Predictions of a model fitted to DFT (not calculations)

With ML-r²SCAN+U, we obtain for Mg$_{14}$CaVO$_{16}$ (space group Pmmm) a maximum spin moment within an atomic sphere of 2.2 Bohr magnetons.
With ML-r²SCAN+rVV10, we obtain for Rb$_3$NiO$_2$ (space group Pnnm) a T$_{CW}$ of -5 K.